# Approximate values from a learned model (not simulated directly)

## Be1 Cs1 Cu1 Te2 (Pbcm), (010) facet
ML-r2SCAN+rVV10 results
VBM depth below vacuum: 2.90 eV